# Machine-learning estimates

compound  functional  remark  valence band lineup (first layer measured from the second layer) [eV]
β-Al0.25In0.25Ga1.5O3/β-Al0.5In0.5GaO3 heterojunction (substrate: β-Ga2O3(−201))  an ML model of a dielectric-dependent hybrid+SOC  this method failed a lab check  -0.29
β-Al0.5In0.25Ga1.25O3/β-(Al0.625Ga0.375)2O3 heterojunction (substrate: β-Ga2O3(−201))  an ML model of a dielectric-dependent hybrid+SOC  this method failed a lab check  0.43
Ca0.5Pb0.5TiO3/Ba0.5Ca0.5TiO3 heterojunction (substrate: CaTiO3(001))  an ML model of a dielectric-dependent hybrid+SOC  this method failed a lab check  1.31
β-(Al0.375Ga0.625)2O3/β-Al0.25In0.25Ga1.5O3 heterojunction (substrate: β-Al1.5Ga0.5O3(001))  an ML model of a dielectric-dependent hybrid+SOC  this method failed a lab check  -0.15
β-Al0.25In0.25Ga1.5O3/β-(Al0.75Ga0.25)2O3 heterojunction (substrate: β-Ga2O3(010))  an ML model of a dielectric-dependent hybrid+SOC  this method failed a lab check  0.14
BiGaO3/LaGa0.5Sc0.5O3 heterojunction (substrate: SrSnO3(001))  an ML model of a dielectric-dependent hybrid+SOC  this method failed a lab check  0.91
LaScO3/KTa0.5Sb0.5O3 heterojunction (substrate: KTa0.25Sb0.75O3(001))  an ML model of a dielectric-dependent hybrid+SOC  this method failed a lab check  0.55
BaZr0.75Ti0.25O3/LaLuO3 heterojunction (substrate: LaScO3(001))  an ML model of a dielectric-dependent hybrid+SOC  this method failed a lab check  -0.61
YInO3/YLuO3 heterojunction (substrate: KTa0.5Nb0.5O3(001))  an ML model of a dielectric-dependent hybrid+SOC  this method failed a lab check  -0.28
β-(Al0.75In0.25)2O3/β-Al0.25In0.5Ga1.25O3 heterojunction (substrate: β-Al0.25In0.25Ga1.5O3(010))  an ML model of a dielectric-dependent hybrid+SOC  this method failed a lab check  -0.36
Ba0.5Sr0.5HfO3/AgTaO3 heterojunction (substrate: YInO3(001))  an ML model of a dielectric-dependent hybrid+SOC  this method failed a lab check  -0.97
BiGaO3/SrTiO3 heterojunction (substrate: LSAT(001))  an ML model of a dielectric-dependent hybrid+SOC  this method failed a lab check  0.74
LaAl0.25In0.75O3/Ca0.5Pb0.5Sn0.75Ge0.25O3 heterojunction (substrate: SrTiO3(001))  an ML model of a dielectric-dependent hybrid+SOC  this method failed a lab check  -0.47
β-(Al0.375Ga0.625)2O3/β-Al1.5In0.25Ga0.25O3 heterojunction (substrate: β-Al2O3(001))  an ML model of a dielectric-dependent hybrid+SOC  this method failed a lab check  0.16
β-Al1.25In0.25Ga0.5O3/β-Al0.25In0.5Ga1.25O3 on β-Ga2O3(001)  an ML model of a dielectric-dependent hybrid+SOC  this method failed a lab check  -0.41
KTaO3/Y0.5Bi0.5GaO3 on KTa0.25Nb0.75O3(001)  an ML model of a dielectric-dependent hybrid+SOC  this method failed a lab check  -0.92
SrSnO3/LaScO3 on SrSnO3(001)  an ML model of a dielectric-dependent hybrid+SOC  this method failed a lab check  -0.64
BaHf0.5Ti0.5O3/Ba0.5Sr0.5Zr0.5Sn0.5O3 on Ba0.5Pb0.5Sn0.5Ti0.5O3(001)  an ML model of a dielectric-dependent hybrid+SOC  this method failed a lab check  0.51
BaSn0.5Ti0.5O3/Ca0.5Pb0.5HfO3 heterojunction (substrate: AgNbO3(001))  an ML model of a dielectric-dependent hybrid+SOC  this method failed a lab check  -1.43
PbZr0.25Ti0.75O3/PbZr0.25Ge0.75O3 heterojunction (substrate: KTaO3(001))  an ML model of a dielectric-dependent hybrid+SOC  this method failed a lab check  0.17
La0.5Y0.5Al0.5Sc0.5O3/CaSnO3 heterojunction (substrate: BaTi0.75Ge0.25O3(001))  an ML model of a dielectric-dependent hybrid+SOC  this method failed a lab check  0.77
PbSnO3/BaTiO3 heterojunction (substrate: NaTaO3(001))  an ML model of a dielectric-dependent hybrid+SOC  this method failed a lab check  0.30
Ba0.5Sr0.5HfO3/KTaO3 heterojunction (substrate: Ba0.5Ca0.5TiO3(001))  an ML model of a dielectric-dependent hybrid+SOC  this method failed a lab check  -0.01
AgNbO3/SrZrO3 heterojunction (substrate: SrSnO3(001))  an ML model of a dielectric-dependent hybrid+SOC  this method failed a lab check  1.27